Ti2Pd9Au in P4/mmm by ML-r2SCAN => plasma frequency along the direction where it is lowest 2.41 eV
V4Mo3Si in P4/mmm by ML-r2SCAN => plasma frequency along the direction where it is lowest 3.50 eV
Hf6Mg4TaRe2Bi3 in P4/mmm by ML-r2SCAN => plasma frequency along the direction where it is lowest 1.74 eV
Ba6Rh2Al in C2/m by ML-r2SCAN => plasma frequency along the direction where it is lowest 1.61 eV
Nb2Zr2Pd in C2/m by ML-r2SCAN => plasma frequency along the direction where it is lowest 3.63 eV
Ca3NiGa2 in Pnma by ML-r2SCAN => plasma frequency along the direction where it is lowest 1.53 eV
La6Ni2N in P2_1/c by ML-r2SCAN => plasma frequency along the direction where it is lowest 1.59 eV
Ca2IrCu3Cr4 in P-6m2 by ML-r2SCAN => plasma frequency along the direction where it is lowest 1.25 eV
La2Ni2CP2 in C2/m by ML-r2SCAN => plasma frequency along the direction where it is lowest 2.16 eV
TiHf4S8 in R-3m by ML-r²SCAN+U => plasma frequency along the direction where it is lowest 2.11 eV
HfTi7Hg8Ir4 in I4/mmm by ML-r2SCAN => plasma frequency along the direction where it is lowest 1.63 eV
Bi4Fe2In3 in P2/m by ML-r2SCAN => plasma frequency along the direction where it is lowest 2.51 eV
Ca2N4SnSb3 in P-4m2 by ML-r2SCAN => plasma frequency along the direction where it is lowest 0.66 eV
Al2V3Zn3AsRh in P1 by ML-r2SCAN => plasma frequency along the direction where it is lowest 1.18 eV
Hf6IrSb2 in P-62m by ML-r2SCAN => plasma frequency along the direction where it is lowest 1.82 eV
PtCu in P-6m2 by ML-r2SCAN => plasma frequency along the direction where it is lowest 5.72 eV
LaRh3Cu2 in P6/mmm by ML-r²SCAN+rVV10 => plasma frequency along the direction where it is lowest 3.07 eV
GaMgGe2 in I-42d by ML-r2SCAN => plasma frequency along the direction where it is lowest 3.32 eV
Sc4Cu3Au in P-1 by ML-r2SCAN => plasma frequency along the direction where it is lowest 2.71 eV
Sr10Ca6MnCo3 in R-3m by ML-r2SCAN => plasma frequency along the direction where it is lowest 1.44 eV
Nb5CrRu4 in P4/mmm by ML-r2SCAN => plasma frequency along the direction where it is lowest 2.68 eV
Ni3Al9Si in P6_3/mmc by ML-r2SCAN => plasma frequency along the direction where it is lowest 4.42 eV
CrNdGe in Fdd2 by ML-r2SCAN => plasma frequency along the direction where it is lowest 1.14 eV
Fe3GaCu in Amm2 by ML-r2SCAN => plasma frequency along the direction where it is lowest 5.17 eV
Hf2As in Pnma by ML-r²SCAN+rVV10 => plasma frequency along the direction where it is lowest 2.52 eV
CaMn14Ga7Co5Si10 in P4/mmm by ML-r2SCAN => plasma frequency along the direction where it is lowest 1.20 eV
Al9Ni8Sn14Au4 in Pmmm by ML-r2SCAN => plasma frequency along the direction where it is lowest 2.88 eV
Cu7SbTe6 in R3 by ML-r²SCAN+rVV10 => plasma frequency along the direction where it is lowest 2.19 eV
Cs2ErGa5AgPd6 in C2/m by ML-r2SCAN => plasma frequency along the direction where it is lowest 1.81 eV
Pd5Re in C2/m by ML-r2SCAN => plasma frequency along the direction where it is lowest 3.49 eV
Ir2RhCu in I4/mmm by ML-r2SCAN => plasma frequency along the direction where it is lowest 4.16 eV
Sc2B2Pt3Rh in Pnma by ML-r2SCAN => plasma frequency along the direction where it is lowest 2.20 eV